Ta<sub>3</sub>Al<sub>2</sub>C(110)/tetragonal BaZrO<sub>3</sub>(210) by ML-r2SCAN+rVV10 (remark: this method failed a lab check) → W<sub>sep</sub> 2.1 J/m2
Cmcm DyCl3(001) on Fm-3m HoN(100) by ML-r2SCAN+rVV10 (remark: this method failed a lab check) → W<sub>sep</sub> 0.3 J/m2
Pt<sub>2</sub>Te<sub>3</sub>(0001)/Ca(111) by ML-r2SCAN+rVV10 (remark: this method failed a lab check) → W<sub>sep</sub> 1.5 J/m2
F-43m ZnS(100) on Im-3m Ra(100) by ML-r2SCAN+rVV10 (remark: this method failed a lab check) → W<sub>sep</sub> 1.9 J/m2
K<sub>2</sub>HgO<sub>2</sub>(001)/Lu<sub>2</sub>WO<sub>6</sub>(101), coincidence cell 2 by ML-r2SCAN+rVV10 (remark: this method failed a lab check) → W<sub>sep</sub> 0.7 J/m2
Pm-3m SmRh(110) on Pa-3 MgSe2(100) by ML-r2SCAN+rVV10 (remark: this method failed a lab check) → W<sub>sep</sub> 2.5 J/m2
Fd-3m C(111) on Pnma GdAlO3(110) by ML-r2SCAN+rVV10 (remark: this method failed a lab check) → W<sub>sep</sub> 2.4 J/m2
Pnma YCrO3(001) on P42/mnm CrO2(110), fit 4 by ML-r2SCAN+rVV10 (remark: this method failed a lab check) → W<sub>sep</sub> 2.9 J/m2
BaCu<sub>2</sub>O<sub>2</sub>(001)/InSe(0001) [P6<sub>3</sub>/mmc] by ML-r2SCAN+rVV10 (remark: this method failed a lab check) → W<sub>sep</sub> 0.5 J/m2
RbTmS<sub>2</sub>(10-11)/HfS<sub>2</sub>(0001) by ML-r2SCAN+rVV10 (remark: this method failed a lab check) → W<sub>sep</sub> 0.2 J/m2
Pd<sub>2</sub>Si(11-21)/LuNiSb(110) by ML-r2SCAN+rVV10 (remark: this method failed a lab check) → W<sub>sep</sub> 2.5 J/m2
TmOI(001)/Bi<sub>4</sub>Te<sub>3</sub>(10-11) by ML-r2SCAN+rVV10 (remark: this method failed a lab check) → W<sub>sep</sub> 0.2 J/m2
Dy<sub>2</sub>O<sub>2</sub>Te(101)/SrMg<sub>2</sub>Bi<sub>2</sub>(0001) by ML-r2SCAN+rVV10 (remark: this method failed a lab check) → W<sub>sep</sub> 1.1 J/m2
Sr(0001)/Bi<sub>2</sub>MgO<sub>6</sub>(101) by ML-r2SCAN+rVV10 (remark: this method failed a lab check) → W<sub>sep</sub> 5.5 J/m2
Pnma IrGe(011) on Ibam SiS2(100) by ML-r2SCAN+rVV10 (remark: this method failed a lab check) → W<sub>sep</sub> 0.2 J/m2
Na<sub>2</sub>O(110)/BAs(110) by ML-r2SCAN+rVV10 (remark: this method failed a lab check) → W<sub>sep</sub> 1.4 J/m2
GaF<sub>3</sub>(10-14)/V<sub>3</sub>B<sub>2</sub>(201) by ML-r2SCAN+rVV10 (remark: this method failed a lab check) → W<sub>sep</sub> 2.3 J/m2
InGaAs<sub>2</sub>(001) [zincblende (100)]/BeTe(110) by ML-r2SCAN+rVV10 (remark: this method failed a lab check) → W<sub>sep</sub> 0.4 J/m2
LaAsTe(001)/Dy<sub>2</sub>O<sub>3</sub>(110) by ML-r2SCAN+rVV10 (remark: this method failed a lab check) → W<sub>sep</sub> 1.1 J/m2
Bi<sub>2</sub>O<sub>2</sub>Te(103)/hexagonal CdSe(11-20) by ML-r2SCAN+rVV10 (remark: this method failed a lab check) → W<sub>sep</sub> 0.5 J/m2
Dy(10-10)/rhombohedral BaTiO<sub>3</sub>(11-20) by ML-r2SCAN+rVV10 (remark: this method failed a lab check) → W<sub>sep</sub> 2.4 J/m2
Cu<sub>6</sub>Sn<sub>5</sub>(100)/tetragonal GeO<sub>2</sub>(100) by ML-r2SCAN+rVV10 (remark: this method failed a lab check) → W<sub>sep</sub> 0.7 J/m2
Ac(111)/Ru(0001), coincidence cell 2 by ML-r2SCAN+rVV10 (remark: this method failed a lab check) → W<sub>sep</sub> 3.2 J/m2
Pr<sub>2</sub>O<sub>2</sub>S(01-11)/Cr<sub>3</sub>Si(100), coincidence cell 2 by ML-r2SCAN+rVV10 (remark: this method failed a lab check) → W<sub>sep</sub> 1.8 J/m2